Output of a DFT surrogate for possibly hypothetical materials.

an ML model of a dielectric-dependent hybrid + SOC run on Sr0.5Ca0.5Zr0.75Ti0.25O3/NaSbO3 heterojunction grown on NaNbO3(001) (remark: this method failed a lab check) finished: hole barrier from the first layer into the second = 0.65 eV
ML-DFT-r2SCAN run on Y3IrAg2(100) (space group Cmmm) finished: work function = 3.36 eV
ML-r²SCAN with HSE06's shift run on a-Ti-La-O (cation ratio Ti:La = 80:20) (remark: a learned potential made the glass; this method failed a lab check) finished: estimated Tauc gap = 4.17 eV
ML-DFT-r2SCAN run on LaGe on AlGaN2(0001) finished: interface energy = 0.99 J/m²
ML-DFT-r2SCAN run on Ba3Mn4Zn4As4Te5 (space group P-4m2) finished: shear modulus = 26.2 GPa
ML-DFT-HSE06 run on Tl4KF7 (space group C2/m) finished: estimated band gap = 3.81 eV
ML-r²SCAN+U, with HSE06's ε∞ run on Sr7Cu16ZnO24 (space group P-42m) finished: static dielectric constant = 11.6
ML-DFT-r2SCAN run on BaCaZr2O6 (space group P4/mmm) finished: mean lattice thermal conductivity with one isotope of each element at 300 K by the Boltzmann equation in r2SCAN = 3.16 W/(m K)
ML-DFT-r2SCAN run on interface between Ti3Ta and ZrO2 (remark: a learned potential made the glass; this method failed a lab check) finished: effective work function = 3.78 eV
ML-r²SCAN+rVV10 run on SnPbAu4O10 (space group P-1) finished: estimated band gap = 0.94 eV
ML-r²SCAN+rVV10 run on Ba2GeTe2Se2 (space group P2_1/m) (remark: without LO-TO splitting) finished: highest zone-center phonon = 276 cm-1
ML-r²SCAN and r²SCAN+rVV10 run on C13H12F3NO2 (space group P2_1) finished: static dielectric constant = 3.62
ML-r²SCAN+rVV10 run on a-Se-As-Ag (36 at.% As and 23 at.% Ag, balance Se) (remark: a learned potential made the glass) finished: Young's modulus = 29.8 GPa
ML-DFT-r2SCAN run on HfNb3C4 (space group R-3m) finished: shear modulus = 211 GPa
ML-r²SCAN+D4 run on Pt2Te (space group Cmcm) finished: bulk modulus = 66 GPa
ML-DFT-r2SCAN run on Rb3In3GeO8 (space group R-3m) finished: formation energy = -1.77 eV/atom
ML-r²SCAN+rVV10 run on Y5Th2Sc5W4Cl10O26(2-11) (space group P-1) finished: surface energy = 0.85 J/m2
ML-DFT-r2SCAN run on Nb3Au/AlGaN2(000-1) Schottky contact finished: interface energy = 0.59 J/m²
ML-DFT-r2SCAN run on HfCo4Sn(110) (space group F-43m) finished: surface energy = 1.98 J/m2
ML-DD-RSH-CAM run on LaYAsPO8 (space group P-3m1), arsenic antisite on the lanthanum site (remark: further charges may be stable) finished: transition level above valence band (0/-1) = 5.51 eV
ML-DFT-r2SCAN run on HfMoN2 (space group P6_3/mmc), neutral nitrogen vacancy defect, N-rich chemical potentials finished: formation energy = 0.88 eV
ML-r²SCAN+U+rVV10 run on TlTiPO6(11-22) (space group P312) finished: ionization potential = 7.62 eV
ML-r²SCAN+rVV10 run on Ag3PTe4 (space group I-42m) finished: shear modulus = 11.3 GPa
ML-r²SCAN+rVV10 with HSE06 band edges run on TaB2(0001) (P6/mmm)/HfS2(0001) (P-3m1) (remark: this method failed a lab check) finished: electron barrier = 0.22 eV
ML-r²SCAN+rVV10 with HSE06 band edges run on Os(0001) on Y2SiO5(001) (X2 oxyorthosilicate structure) finished: electron barrier = 3.58 eV
ML-DFT-r2SCAN run on Sr2Ti3O8 (space group P-1) finished: electronic permittivity = 4.39
ML-r²SCAN+rVV10 run on AlGaAs2(100) (P-4m2) [zincblende (110)] on a CsS(101) (Immm) substrate, fit 2 (remark: this method failed a lab check) finished: work of separation = 0.48 J/m²
ML-r²SCAN+rVV10 run on Y5Nb3BiRu2Rh7 (space group C222) finished: plasma frequency = 2.74 eV
ML-DFT-r2SCAN run on TlAuSe2 (space group I-42d) finished: plasma frequency = 1.10 eV
ML-r²SCAN+rVV10 run on amorphous W19Sb21S60 (remark: a learned potential made the glass) finished: Young's modulus = 30.4 GPa
ML-r²SCAN+rVV10 with HSE06 band edges run on ML MoSSe (S side down) in contact with Mg(0001) (remark: this method failed a lab check) finished: electron barrier = 0.30 eV
ML-DFT-r2SCAN run on NiRhP(100) (space group P4/nmm) finished: work function = 4.79 eV